At the ML model of a learned potential level, a-Sr0.55Si0.37Ta0.08O1.49 shows a dens. of 4.18 g/cc.

At the ML model of a learned potential level, amorphous As66Al34 oxide shows a dens. of 3.26 g/cc.

According to an ML model of a learned potential, a-Al0.59Sr0.29Si0.12O1.415 has a dens. of 3.30 g/cc.

At the ML model of a learned potential level, a-Ge0.29As0.07Se0.64 shows a dens. of 4.03 g/cc.

According to an ML model of a learned potential, a-Ge0.1As0.34Te0.56 has a dens. of 5.26 g/cc.

At the ML model of a learned potential level, a-Al0.44Si0.4Mg0.09Ti0.07O1.69 shows a dens. of 2.58 g/cc.

According to an ML model of a learned potential, a-SiScOxNy (Si:Sc = 98:2, O:N = 73:27) has a dens. of 2.52 g/cc.

At the ML model of a learned potential level, amorphous Si70Mg27Ta3 oxide shows a dens. of 2.56 g/cc.